Compound & Space group & Theory & Mean electron mass [m_e] \\
\hline
monoclinic ZnScLi$_2$NO$_2$ & C2/c, monoclinic & ML-HSE06 with spin-orbit coupling where it matters, over all directions & 0.55 \\
orthorhombic RhAgK$_2$F$_6$ & Immm, orthorhombic & ML-r2SCAN+U & 1.62 \\
hexagonal Bi$_2$BaO$_6$ & P6$_3$/mcm, hexagonal & ML-r2SCAN meta-GGA & 0.46 \\
C2H9N4NaO3S & P-1 & ML-r2SCAN+rVV10 & 5.3 \\